{"formula": "Y2CuSi3 (113) surface", "sg": "Fmmm, orthorhombic", "xc": "ML-r2SCAN+rVV10", "surface formation energy [J/m²]": 1.5}
{"formula": "LaSm4Y3O12", "sg": "I-4m2", "case": "(112) surface", "xc": "ML-r2SCAN", "surface formation energy [J/m²]": 1.1}
{"formula": "KBaS3 (10-1) surface", "sg": "P-1, triclinic", "xc": "ML-r2SCAN+rVV10", "surface formation energy [J/m²]": 0.3}
{"formula": "Fe2O3 (01-15) surface", "sg": "R3m, rhombohedral", "xc": "ML-r2SCAN", "surface formation energy [J/m²]": 1.2}
{"formula": "Mg2Hf5O12 (01-1) surface", "sg": "P-1, triclinic", "xc": "ML-r2SCAN", "surface formation energy [J/m²]": 1.1}
{"formula": "Mg4ZrN4 (001) surface", "sg": "P-1, triclinic", "xc": "ML-r2SCAN", "surface formation energy [J/m²]": 1.4}
{"formula": "C12H17NO2S4 (010) surface", "sg": "P-1, triclinic", "xc": "ML-r2SCAN", "surface formation energy [J/m²]": 0.0}
{"formula": "Sr2Sn3Si3O11", "sg": "P-6", "case": "(0001) surface", "xc": "ML-r2SCAN", "surface formation energy [J/m²]": 0.5}
{"formula": "Er5Pt3 (112) surface", "sg": "I4/mcm, tetragonal", "xc": "ML-r2SCAN+rVV10", "surface formation energy [J/m²]": 1.4}
{"formula": "CePt3C4 (110) surface", "sg": "P4/mmm, tetragonal", "xc": "ML-r2SCAN+rVV10", "surface formation energy [J/m²]": 1.2}
{"formula": "(Cs3O)2TiF6 (211) surface", "sg": "P4_12_12, tetragonal", "xc": "ML-r2SCAN+rVV10", "surface formation energy [J/m²]": 0.3}
{"formula": "Ta2Ti3Si3 (141) surface", "sg": "Ibam, orthorhombic", "xc": "ML-r2SCAN", "surface formation energy [J/m²]": 2.4}